Machine-learning estimates, not calculations

| crystal | space group | system | functional | result |
|---|---|---|---|---|
| baddeleyite-type hafnia | - | calcium–beryllium defect pair (Ca_Hf–Be_Hf) | surrogate HSE06 | pair binding energy for (Be_Hf-Ca_Hf)^{×} formed from Be_Hf^{×} + Ca_Hf^{×} (positive if bound) 1.64 eV |
| 4H-silicon carbide | P6_3mc | copper–titanium defect pair (Cu_i–Ti_Si) | ML-estimated HSE06 | pair binding energy for (Ti_Si-Cu_i)^{×} formed from Ti_Si^{×} + Cu_i^{×} (positive if bound) 0.92 eV |
| α-Al2O3 | R-3c | Fe on Al's site next to Mg on Al's site | ML-predicted HSE06 | pair binding energy for (Fe_Al-Mg_Al)′′′ formed from Fe_Al′′ + Mg_Al′ (positive if bound) -0.85 eV |